Estimates from a network trained on simulations for possibly hypothetical materials (not first-principles results).

ML-r²SCAN run on intermetallic Ni2Al5 in P6_3/mmc, hexagonal finished: mean linear thermal expansion at 300 K = 10.6 ppm/K
ML-r²SCAN run on Fe8Si3Ni6GeB3 in P4/mmm finished: mean linear thermal expansion at 300 K = 11.3 ppm/K
ML-r²SCAN run on Al4As4OZn in P2_1/c, monoclinic finished: mean linear thermal expansion at 300 K = 6.3 ppm/K
ML-r2SCAN, quasi-harmonic to first order run on FeO9SbSi2Sr in Cmc2_1, orthorhombic finished: mean linear thermal expansion at 300 K by r2SCAN = 5.2 10⁻⁶/K
ML-r2SCAN+rVV10 run on La5ZnSe4 (lanthanum zinc selenide) in I4/m, tetragonal finished: mean linear thermal expansion at 300 K = 10.4 ppm/K
ML-r²SCAN run on HfTa11C6 (hafnium tantalum carbide) in P31m, trigonal finished: mean linear thermal expansion at 300 K = 4.7 ppm/K
ML-r2SCAN, quasi-harmonic to first order run on Hf2SnSb3 (hafnium tin antimonide) in P-4m2, tetragonal finished: mean linear thermal expansion at 300 K by r2SCAN = 11.0 10⁻⁶/K
ML-r2SCAN+rVV10, quasi-harmonic to first order run on Ga13BiAs12 (gallium bismuth arsenide) in R3, rhombohedral finished: mean linear thermal expansion at 300 K by r2SCAN = 6.5 10⁻⁶/K
ML-r2SCAN, quasi-harmonic to first order run on intermetallic W4Sn3 in I4/mmm, tetragonal finished: mean linear thermal expansion at 300 K by r2SCAN = 8.1 10⁻⁶/K
ML-r2SCAN, quasi-harmonic to first order run on Y2Ir3Si (yttrium iridium silicide) in R-3m, rhombohedral finished: mean linear thermal expansion at 300 K by r2SCAN = 8.9 10⁻⁶/K
ML-r²SCAN run on Y3ZrC (yttrium zirconium carbide) in P321, trigonal finished: mean linear thermal expansion at 300 K = 7.5 ppm/K
ML-r²SCAN run on ZnF2 in P42/mnm finished: mean linear thermal expansion at 300 K = 10.8 ppm/K
ML-r²SCAN run on BaSnGe (barium tin germanide) in P-3m1, trigonal finished: mean linear thermal expansion at 300 K = 13.1 ppm/K
ML-r2SCAN, quasi-harmonic to first order run on Sn3Al2B2 (tin aluminum boride) in Cmmm, orthorhombic finished: mean linear thermal expansion at 300 K by r2SCAN = 14.2 10⁻⁶/K
ML-r2SCAN, quasi-harmonic to first order run on Li6MgO4 in P63mc finished: mean linear thermal expansion at 300 K by r2SCAN = 17.5 10⁻⁶/K
ML-r2SCAN, quasi-harmonic to first order run on YRhGe (yttrium rhodium germanide) in P4mm, tetragonal finished: mean linear thermal expansion at 300 K by r2SCAN = 10.2 10⁻⁶/K
ML-r²SCAN run on Ba4RuSi in P4/nmm finished: mean linear thermal expansion at 300 K = 16.3 ppm/K
ML-r2SCAN, quasi-harmonic to first order run on intermetallic Nd6Mg20In3 in R-3m, rhombohedral finished: mean linear thermal expansion at 300 K by r2SCAN = 16.2 10⁻⁶/K
ML-r²SCAN run on Ir3AgSi4 (iridium silver silicide) in P2_1/m, monoclinic finished: mean linear thermal expansion at 300 K = 7.9 ppm/K
ML-r2SCAN, quasi-harmonic to first order run on intermetallic IrCoMgAl in F-43m, cubic finished: mean linear thermal expansion at 300 K by r2SCAN = 10.4 10⁻⁶/K
ML-r2SCAN, quasi-harmonic to first order run on Hf3Ti2Ge3 in P63/mcm finished: mean linear thermal expansion at 300 K by r2SCAN = 8.0 10⁻⁶/K
ML-r2SCAN, quasi-harmonic to first order run on intermetallic Ti3Pd in Pm-3n, cubic finished: mean linear thermal expansion at 300 K by r2SCAN = 8.3 10⁻⁶/K
ML-r2SCAN, quasi-harmonic to first order run on Ca2GeO4 in Pc finished: mean linear thermal expansion at 300 K by r2SCAN = 9.2 10⁻⁶/K
ML-r2SCAN, quasi-harmonic to first order run on intermetallic Ce3Pt4 in R-3, rhombohedral finished: mean linear thermal expansion at 300 K by r2SCAN = 11.2 10⁻⁶/K
ML-r²SCAN run on yttrium(III) selenate (Y2(SeO4)3) in C2/c, monoclinic finished: mean linear thermal expansion at 300 K = 8.4 ppm/K
ML-r2SCAN, quasi-harmonic to first order run on intermetallic ScHfPt4In2 in P-6m2, hexagonal finished: mean linear thermal expansion at 300 K by r2SCAN = 10.1 10⁻⁶/K
ML-r2SCAN, quasi-harmonic to first order run on intermetallic YGa3 in Pm-3m, cubic finished: mean linear thermal expansion at 300 K by r2SCAN = 18.6 10⁻⁶/K
ML-r2SCAN, quasi-harmonic to first order run on Pr2VNbO8 (praseodymium vanadium niobium oxide) in C2, monoclinic finished: mean linear thermal expansion at 300 K by r2SCAN = 10.6 10⁻⁶/K
ML-r²SCAN run on intermetallic Mn6CoNi in P4/mmm, tetragonal finished: mean linear thermal expansion at 300 K = 13.1 ppm/K
ML-r2SCAN, quasi-harmonic to first order run on CuInSnSe4 in I-4 finished: mean linear thermal expansion at 300 K by r2SCAN = 10.4 10⁻⁶/K
ML-r2SCAN, quasi-harmonic to first order run on Mg8Pd2Si (magnesium palladium silicide) in C2/m, monoclinic finished: mean linear thermal expansion at 300 K by r2SCAN = 17.7 10⁻⁶/K
ML-r2SCAN, quasi-harmonic to first order run on YMo4N6 in Cmcm finished: mean linear thermal expansion at 300 K by r2SCAN = 5.6 10⁻⁶/K